Surrogate-model predictions

Task: estimate the ML-HSE06 result for fluorine substituting for carbon beside a F_C substitution in 4H-SiC (P63mc) (remark: shallow levels aren't counted).
Answer: location of ε(+4/+2) above the valence band edge 0.7 eV